According to ML-r2SCAN+rVV10, diniobium nitride (Nb2N) (space group P-3m1, no. 164) has an interband ε2 (2 eV) of 23.0.